Estimates for ideal, clean interfaces

P6422 TaSi2(0001) on Fm-3m ThN(111) was studied in ML-predicted r2SCAN+rVV10, where its ideal work of separation equals 3.4 J/m².
Within ML-predicted r2SCAN+rVV10, HfMo2(110) on top of Cu3NbS4(110) (remark: this method failed a lab check: work of separation) is found to have an ideal work of separation of 3.03 J/m².
Within ML-predicted r2SCAN+rVV10, R-3m PdCoO2(01-12) on R-3m B6As(10-11) (remark: this method failed a lab check: work of separation) is found to have an ideal work of separation of 2.36 J/m².
LaRu2(100) on top of SrTiO3(110) was studied in ML-predicted r2SCAN+rVV10 (remark: this method failed a lab check: work of separation), where its ideal work of separation equals 1.59 J/m².
Within ML-predicted r2SCAN+rVV10, NiTe2(0001) on top of ScVO4(101) (remark: this method failed a lab check: work of separation) is found to have an ideal work of separation of 0.42 J/m².
Within ML-predicted r2SCAN+rVV10, Pnma SrRuO3(010) on R-3c NdAlO3(01-12) (remark: this method failed a lab check: work of separation) is found to have an ideal work of separation of 2.67 J/m².
Within ML-predicted r2SCAN+rVV10, P213 RhSi(100) on Fm-3m Li2Te(110) (remark: this method failed a lab check: work of separation) is found to have an ideal work of separation of 0.84 J/m².
Pnma Cr3C2(100) on Fd-3m LaPt2(100) was studied in ML-predicted r2SCAN+rVV10, where its ideal work of separation equals 3.28 J/m².
Within ML-predicted r2SCAN+rVV10, P6/mmm MgB2(10-10) on P63mc InN(0001)A (remark: this method failed a lab check: work of separation) is found to have an ideal work of separation of 3.17 J/m².
Within ML-predicted r2SCAN+rVV10, TaAs2(20-1) on top of InSe(0001) (P63/mmc) (remark: this method failed a lab check: work of separation) is found to have an ideal work of separation of 0.29 J/m².
LaNbO4(22-1) on top of Zn3Mo2O9(001) was studied in ML-predicted r2SCAN+rVV10, where its ideal work of separation equals 1.19 J/m².
CuMnAs(001) on top of HoS(100) was studied in ML-predicted r2SCAN+rVV10, where its ideal work of separation equals 1.85 J/m².
NbB2(0001) on top of Sb(0001) was studied in ML-predicted r2SCAN+rVV10, where its ideal work of separation equals 2.07 J/m².
Within ML-predicted r2SCAN+rVV10, TiRe(110) on top of BiI3(01-12) (remark: this method failed a lab check: work of separation) is found to have an ideal work of separation of 2.12 J/m².
Within ML-predicted r2SCAN+rVV10, NbO(110) on top of tetragonal GeO2(110) (remark: this method failed a lab check: work of separation) is found to have an ideal work of separation of 1.94 J/m².
HgIn(01-12) on top of TiSi(110) was studied in ML-predicted r2SCAN+rVV10, where its ideal work of separation equals 1.57 J/m².
Within ML-predicted r2SCAN+rVV10, IrO2(100) on top of AlP(110) (remark: this method failed a lab check: work of separation) is found to have an ideal work of separation of 2.6 J/m².
P42/mnm RuO2(100) on R-3m LaCuO2(01-12) was studied in ML-predicted r2SCAN+rVV10 (remark: this method failed a lab check: work of separation), where its ideal work of separation equals 1.1 J/m².
Within ML-predicted r2SCAN+rVV10, VN(100) on top of MgPd(111) is found to have an ideal work of separation of 1.77 J/m².
NbRh3(100) on top of TaB(111) was studied in ML-predicted r2SCAN+rVV10, where its ideal work of separation equals 5.39 J/m².
Within ML-predicted r2SCAN+rVV10, Ge(111) on top of PbTi3O7(001) is found to have an ideal work of separation of 1.26 J/m².
Within ML-predicted r2SCAN+rVV10, Mo5Ge3(110) on top of YCo5(0001) is found to have an ideal work of separation of 4.04 J/m².
Ag(100) on top of Sr3Ti2O7(001) was studied in ML-predicted r2SCAN+rVV10 (remark: this method failed a lab check: work of separation), where its ideal work of separation equals 0.72 J/m².
Within ML-predicted r2SCAN+rVV10, hexagonal C(0001) on top of Ag(100) is found to have an ideal work of separation of 0.45 J/m².
P63/mmc Zr(0001) on P213 CoSi(111) was studied in ML-predicted r2SCAN+rVV10, where its ideal work of separation equals 4.66 J/m².
Cmcm ZrGe2(010) on Fd-3m LaRh2(110) was studied in ML-predicted r2SCAN+rVV10, where its ideal work of separation equals 3.5 J/m².
C2/m BaBiO3(001) on Pnnm InS(101) was studied in ML-predicted r2SCAN+rVV10, where its ideal work of separation equals 0.87 J/m².
Within ML-predicted r2SCAN+rVV10, PdCoO2(0001) on top of HfC(100) is found to have an ideal work of separation of 3.99 J/m².
Within ML-predicted r2SCAN+rVV10, Gd2O3(110) on top of rhombohedral LaAlO3(10-14) is found to have an ideal work of separation of 1.71 J/m².
Within ML-predicted r2SCAN+rVV10, Nb2AlC(0001) on top of Al(110) is found to have an ideal work of separation of 3.71 J/m².
PrBr3(11-20) on top of BeO(10-10) was studied in ML-predicted r2SCAN+rVV10, where its ideal work of separation equals 0.21 J/m².
Within ML-predicted r2SCAN+rVV10, F-43m CuI(110) on Cc Cu2SiS3(010) is found to have an ideal work of separation of 0.22 J/m².